GdI3 (R-3) / ML-r2SCAN+rVV10 / shear modulus of elasticity: 6.8 GPa